Machine-learning estimates, not calculations

We ran surrogate r²SCAN+rVV10 on a film of hcp Lu (10-11) on monoclinic LaNbO4 (110) (remark: this method failed a lab check: work of separation) and found that its work of interfacial separation is 1.85 J/m2.
We ran surrogate r²SCAN+rVV10 on a film of tetragonal WSi2 (001) on stannite Cu2CdSnTe4 (001) (remark: this method failed a lab check: work of separation) and found that its work of interfacial separation is 1.23 J/m2.